Estimates, from a fitted model

For each compound: ML-estimated work function [eV]; ML-estimated volume per atom [Å³ per atom]; ML-estimated Debye temperature Θ_D [K]; ML-estimated thermal conductivity [W/mK]
YAgGe: 3.61, 20.4, 336, 2.44
BaMnSF: 3.30, 20.7, 285, 3.10
Cr4Fe5Co3O14: 4.73, 10.37, 465, 4.40
RbTeCl3: 4.90, 32.0, 149, 0.52
Sc0.85Y0.15: 3.40, 26.1, 317, 13.0
CsAs2Os2: 1.42, 23.6, 203, 6.9
Cs2Rb2SeI8: 4.37, 46.9, 93.9, 0.293
Ni3AsS3: 5.33, 15.29, 344, 9.7
P0.96Sb0.04: 4.59, 20.6, 313, 9.5
Rh2C: 4.79, 11.56, 378, 19.2
H0.5P0.95V0.05O2: 4.73, 13.09, 323, 3.22
Ca0.75Cd0.25: 2.87, 36.7, 217, 58
BiSb: 4.47, 33.1, 154, 10.5
La0.7Ca0.3B6: 2.63, 10.13, 809, 53
In2Te2O: 4.74, 28.9, 159, 1.10
As0.85P0.15: 4.56, 22.0, 243, 5.9
NiBi2O4 (P4/ncc): 5.21, 14.73, 250, 1.96
H1.9Rb0.1O: 4.58, 8.66, 353, 1.64
Sc0.2Zr0.8: 3.84, 23.4, 284, 15.8
FeN1.94O0.06: 4.72, 9.27, 600, 28.5
SnHgSe2: 5.06, 26.9, 149, 0.90
Ba0.06Sr0.94TiO3: 4.35, 11.97, 506, 7.5
NiS1.8Se0.2: 5.02, 15.76, 401, 3.95
La0.97Ce0.03B5.86 (Pm-3m): 2.63, 10.33, 731, 94